Within ML-r2SCAN+rVV10, Rb3K3MgBr8 (space group R-3m) is found to have an estimated band gap of 4.65 eV.
monoclinic ScHf<sub>2</sub>ZrC<sub>2</sub>Al<sub>2</sub> (space group P2<sub>1</sub>/m) was studied in ML-r2SCAN, where its estimated band gap equals 0.00 eV.
Within ML-r2SCAN, trigonal Hf<sub>14</sub>Zr<sub>2</sub>Co<sub>2</sub>As<sub>17</sub> (space group P-3m1) is found to have an estimated band gap of 0.00 eV.
Within ML-r2SCAN, monoclinic YbLuIn<sub>6</sub>Sn<sub>5</sub>Te (space group Cm) is found to have an estimated band gap of 0.00 eV.
Within ML-r2SCAN, orthorhombic Tm<sub>2</sub>Pd<sub>2</sub>Pb (space group Cmmm) (remark: 4f levels left out) is found to have an estimated band gap of 0.00 eV.
Within ML-r2SCAN, ThSi (space group I41/amd) is found to have an estimated band gap of 0.00 eV.
Within ML-r2SCAN, orthorhombic Fe<sub>2</sub>IrMg<sub>5</sub> (space group Pbam) is found to have an estimated band gap of 0.00 eV.
Within ML-r2SCANh, TlTiSbO6 (space group P-421m) is found to have an estimated band gap of 2.60 eV.
Within ML-r2SCAN, tetragonal Na<sub>3</sub>Ta<sub>2</sub>NpN<sub>6</sub> (space group I4/mmm) is found to have an estimated band gap of 0.05 eV.
tetragonal Ba<sub>2</sub>Au<sub>5</sub>Si<sub>2</sub> (space group P4/mmm) was studied in ML-r2SCAN, where its estimated band gap equals 0.00 eV.
monoclinic Th<sub>7</sub>ZrBi<sub>12</sub> (space group C2/m) was studied in ML-r2SCAN+rVV10, where its estimated band gap equals 0.00 eV.
Within ML-r2SCAN, cubic HfBaCuIn (space group F-43m) is found to have an estimated band gap of 0.00 eV.